Learned estimates of DFT results for materials that may not exist (not simulated directly)

At the ML-r2SCAN level, the (100) surface of Sn4Hf2S9O3 in C2, no. 5 (from the bulk band edges) shows a valence band maximum below the vacuum level of 6.72 eV.
According to ML-r2SCAN, the (121) surface of MnTl2Te2 in Ibam, no. 72 (from the bulk band edges) has a valence band maximum below the vacuum level of 4.60 eV.
At the ML-r2SCAN level, the (321) surface of BaCdO2 in I-43d (from the bulk band edges) shows a valence band maximum below the vacuum level of 3.95 eV.
According to ML-r2SCAN, the (111) surface of La3SbO7 in P-1, no. 2 (from the bulk band edges) has a valence band maximum below the vacuum level of 6.02 eV.
According to ML-r2SCAN+U, the (11-20) surface of Bi2NiTi2O9 in P312, no. 149 (from the bulk band edges) has a valence band maximum below the vacuum level of 6.52 eV.
According to ML-HSE06, the (021) surface of Ag2ZrSe2O6F2 in Cmce, no. 64 (from the bulk band edges) has a valence band maximum below the vacuum level of 6.78 eV.
According to ML-r2SCAN, the (232) surface of AuCuGa2RbO6 in P1, no. 1 (from the bulk band edges) has a valence band maximum below the vacuum level of 5.71 eV.
At the ML-r2SCAN level, the (01-1) surface of Zn7Ca2F18 in P-1, no. 2 (from the bulk band edges) shows a valence band maximum below the vacuum level of 8.39 eV.
According to ML-HSE06, the (100) surface of cadmium gallate in Fd-3m, no. 227 (from the bulk band edges) has a valence band maximum below the vacuum level of 7.14 eV.
According to ML-r2SCAN, the (010) surface of TiNaKF6 in P2_1/c, no. 14 (from the bulk band edges) has a valence band maximum below the vacuum level of 9.15 eV.
According to ML-r2SCAN, the (001) surface of BeSeS3·2H2O in P2_1/c, no. 14 (from the bulk band edges) has a valence band maximum below the vacuum level of 5.98 eV.
At the ML-r2SCAN+U level, the (10-1) surface of ZnVMoO4 in C2/c (from the bulk band edges) shows a valence band maximum below the vacuum level of 4.41 eV.
According to ML-r2SCAN+rVV10, the (010) surface of boron subarsenide in Cmcm, no. 63 (from the bulk band edges) has a valence band maximum below the vacuum level of 6.33 eV.
At the ML-r2SCAN level, the (100) surface of HfBa6S4O4 in P2_1/c, no. 14 (from the bulk band edges) shows a valence band maximum below the vacuum level of 3.91 eV.
According to ML-r2SCAN+U, the (114) surface of InRa2Cs2CO12 in P-1, no. 2 (from the bulk band edges) has a valence band maximum below the vacuum level of 5.02 eV.
According to ML-HSE06, the (111) surface of LaSr3P3 in P2_13, no. 198 (from the bulk band edges) has a valence band maximum below the vacuum level of 2.86 eV.
At the ML-r2SCAN level, the (110) surface of alumotantite (aluminum tantalate) (from the bulk band edges) shows a valence band maximum below the vacuum level of 7.68 eV.
At the ML-HSE06 level, the (110) surface of Bi8GaGd7O32 in P4/mcc, no. 124 (from the bulk band edges) shows a valence band maximum below the vacuum level of 6.95 eV.
At the ML-r2SCAN level, the (001) surface of barium zirconate in Imma, no. 74 (from the bulk band edges) shows a valence band maximum below the vacuum level of 6.17 eV.
At the ML-HSE06 level, the (10-2) surface of YZnB5O10 in P21/c (from the bulk band edges) shows a valence band maximum below the vacuum level of 8.25 eV.
According to ML-r2SCAN, the (010) surface of AlGaInMnO6 in Pna2_1, no. 33 (from the bulk band edges) has a valence band maximum below the vacuum level of 6.67 eV.
At the ML-HSE06 level, the (10-1) surface of C14H12N2O4Pb in P-1, no. 2 (from the bulk band edges) shows a valence band maximum below the vacuum level of 5.98 eV.
At the ML-r2SCAN+U level, the (010) surface of bismuth dioxide in Pca2_1, no. 29 (from the bulk band edges) shows a valence band maximum below the vacuum level of 5.83 eV.
According to ML-r2SCAN+rVV10, the (100) surface of C5H3BrCuOS in P21/c (from the bulk band edges) has a valence band maximum below the vacuum level of 4.51 eV.